ML estimates:

crystal	theory	remark	threshold shift [V]
amorphous SiO2/HfO2 with an oxide layer of 75% Bi and 25% Mo	ML-r2SCAN	a learned potential made the glass; this method failed a lab check; the HfO2 is largely crystalline	-0.588